Estimates, from a fitted model

Columns: ML-estimated direct gap E_g^d [electron volts]; ML-estimated highest phonon frequency [cm⁻¹]; ML-estimated band gap [electron volts]; ML-estimated zero-frequency dielectric constant
As<sub>8</sub>S<sub>7.695</sub>Se<sub>0.405</sub>: 2.26, 380, 2.23, 13
K<sub>5</sub>GeAs<sub>3</sub>: 1.39, 280, 1.08, 11
Cd<sub>3</sub>Hg<sub>2</sub>Br<sub>8</sub>: 3.43, 210, 3.18, 14
Be0.4Zn0.6O [P63mc]: 4.64, 810, 4.66, 8
Ag2LaBr5: 3.57, 160, 3.44, 11
Na<sub>3</sub>TaO<sub>4</sub>: 5.28, 710, 4.69, 11
Ta0.5Ru0.6N0.5O1.4: 0.66, 790, 0.64, 28
PCuAuSe3: 1.28, 410, 1.30, 13